Properties predicted by machine learning (not simulated directly).

CaSrSi [P2₁/m] was studied in ML-DFT-r2SCAN, where its average elastic wave velocity vm equals 3.16 km/s.

Within ML-r2SCAN+rVV10, Hg2BiInTe5 [Cmc21] is found to have an average elastic wave velocity vm of 1.50 km/s.